Estimates, from a fitted model

For each compound: ML-estimated Debye temperature [kelvin]; ML-estimated coefficient of thermal expansion [10⁻⁶/K]; ML-estimated incompressibility [GPa]; ML-estimated thermal conductivity κ [W/(m K)]; ML-estimated rigidity modulus [GPa]
HNbZr = 334 7.6 138 30.2 50
FeS3SrTl = 208 14.4 37.0 1.20 16.4
Pd2Pt = 266 10.7 227 68 58
C2Ru = 732 4.9 318 67 176
Bi4La3Pd7 = 163 15.4 91 8.8 23.0
K2Ge3 = 224 27.1 23.5 1.38 13.0
EuNi2Al8 = 432 13.3 91 24.9 57
Ni1.08Ge0.8Si0.2 = 386 13.8 148 40.4 64
O9Pr3Re2 = 406 8.5 145 2.82 65
Pr(Sn3Ir)4 = 230 11.4 103 7.6 41.3
Al2Ca3S12Si3 = 388 11.2 57 1.84 28.9
FeH2Mn3O2 = 449 14.5 104 4.83 55
Cr6Sb6Y = 300 12.2 79 4.13 46.6
Ce2Ge3Si5 = 345 11.9 90 18.2 51
GaNaSi = 305 23.6 38.4 4.18 22.5
Sc3Sn5 = 273 15.7 71 15.3 37.2
Rh1.04Ni0.04Ge = 338 12.2 165 8.1 68
Ge12HoRu4 = 363 11.2 136 3.42 69
AgNbS2 = 249 12.0 89 6.1 36.1
Pt2Ti = 309 10.0 218 22.8 91
LiMn2Sn = 295 21.9 57 3.93 34.9
O13Y = 259 24.5 16.4 1.49 10.0
La0.75Ca0.25Pd2Ge2 = 276 15.0 108 13.5 38.4
InMn2Ni = 283 17.1 96 10.2 44.0